Approximate values from a learned model for real and hypothetical materials.

Calculations on P63/mmc Nd(0001)/Pm-3m ScF3(110) with ML-r2SCAN+rVV10 yield a dipole potential step across the interface of -1.94 eV.
Calculations on Pmmn Cu3Al(100)/P4/nmm LaCuOSe(101) with ML-r2SCAN+rVV10 yield a dipole potential step across the interface of 1.35 eV.
With ML-r2SCAN+rVV10, we obtain for Fm-3m ScAs(100) on Pmc21 AlInN2(010) [wurtzite (10-10)] a dipole potential step across the interface of 0.25 eV.
With ML-r2SCAN+rVV10, we obtain for P63/mmc Hf(10-10)/Cmcm La3TaO7(001) a dipole potential step across the interface of 1.60 eV.